These notes report only estimates from a machine-learned model of what the named methods would give, not calculations or measurements. Some random noise has been added.

Density functional theory with ML-estimated HSE06 hybrid DFT puts the vacancy-dopant cluster binding energy (amount by which the neutral cluster lies below all its isolated neutral parts) for the vacancy-centred Se3BiV cluster in diamond-cubic germanium (#227) at 8.1 eV.
The predicted interstitial trapping energy (energy before capture minus energy after, neutral charge states throughout) for the defect in α-Ge made by adding a single Cr interstitial to a single SV defect, using ML-estimated HSE06 hybrid DFT, is 3.1 eV.
In this work, the complex binding energy for neutral pair from neutral constituents (> 0 is attractive) for Mo at a substitutional site complexed with Co at an interstitial site (Mo(Ge)–Co(i)) in diamond-cubic Ge (Fd-3m) at the ML-estimated HSE06 hybrid DFT level is 1.28 eV.
At the ML-estimated HSE06 hybrid DFT level, the binding energy (positive if they attract) (between neutral defects) for a pair made of S at a substitutional site and Zn in an interstitial position in diamond cubic silicon (Fd-3m) is 1.5 eV.
Entry for a substitutional strontium impurity neighboring a substitutional hafnium impurity (SrSi–HfSi) in Si: ML-estimated HSE06 hybrid DFT E_b for neutral pair from neutral constituents (positive = bound) = 2.3 eV.
The entry for a Ni–Al defect pair (Ni_i–Al_i) in α-germanium records the ML-estimated HSE06 hybrid DFT binding energy for neutral defects (positive = bound) as 1.1 eV.
Checked the ML-estimated HSE06 hybrid DFT attachment energy (one extra neutral interstitial joining a neutral cluster, positive if bound) for a single Cu interstitial trapped by a dopant-vacancy complex of composition Sn4V in diamond-cubic Ge (Fd-3m) and got 1.4 eV.
